Surrogate-model predictions

[surrogate HSE06] quartz (SiO2) in P3221, 1NN complex of a single P atom replacing Si with the H_i defect: stabilization energy of the pair in P_Si(-1) + H_i(-1) → P_Si–H_i(-2) = 0.09 eV
[ML-estimated HSE06] 4H-SiC, vanadium on the Si site next to Be on the Si site (remark: shallow levels aren't counted): transition level below conduction band (-1/-2) = 1.18 eV
[ML-HSE06] bixbyite Y2O3, Ca_Y-Fe_Y complex (remark: shallow levels aren't counted): E(+2/+1) − E_VBM = 0.31 eV
[ML-estimated HSE06] 2H-MoS2, Fe_Mo substitutional defect paired with the Sn_Mo substitutional defect at nearest-neighbour distance (remark: shallow levels aren't counted): ε(-1/-2) above the valence band maximum = 0.75 eV
[ML-predicted HSE06] silicon, C_i defect and substitutional P on the Si site on neighbouring sites: binding energy in the neutral charge state = 0.99 eV
[ML-HSE06] zinc-blende CdTe, Na in place of one Cd atom next to W replacing a Cd atom (remark: shallow levels aren't counted): +1/0 thermodynamic level (from VBM) = 0.93 eV
[estimated HSE06] α-Al2O3, complex of carbon replacing an oxygen atom and scandium in place of one aluminum atom (remark: shallow levels aren't counted): +6/+4 level, VBM-referenced = 1.01 eV
[surrogate r2SCAN] NiSi in Pnma, La hopping via vacancies, orthorhombic, on Ni's site, paired with a vacancy of Ni: migration energy = 2.6 eV
[ML-estimated HSE06] wurtzite AlN, Si at an Al site paired with a Ni interstitial: charge-conserving binding energy for Si_Al(+1) + Ni_i(+1) → Si_Al–Ni_i(+2) = -0.61 eV
[surrogate HSE06] monoclinic ZrO2, Ba on Zr's site next to interstitial K: binding energy (positive if they attract) (Fermi level at the host's own trapped hole's level) = -0.24 eV
[surrogate HSE06] zinc-blende GaP, vacancy on the P site next to a missing P atom (remark: shallow levels aren't counted): transition level for +2/0 relative to the VBM = 0.69 eV
[surrogate HSE06] bixbyite In2O3 in Ia-3, nearest-neighbor pair of I at an O site and an Al atom occupying an In site: binding energy of the neutral pair = 0.62 eV
[estimated r2SCAN] TiO2 in I41/amd, interstitially diffusing Sn carrying total charge 0, anatase: migration barrier = 1.02 eV
[ML-estimated r2SCAN] fluorite CaF2, Mo(i)(+4): migration energy = 2.47 eV
[ML-predicted HSE06] monoclinic HfO2 in P21/c, N_O-Sn_Hf complex: binding energy of the -1 complex = 0.3 eV
[estimated r2SCAN] ZnSe in F-43m, interstitial Ba diffusion, zinc-blende, charge +2: hopping barrier for long-range diffusion = 1.09 eV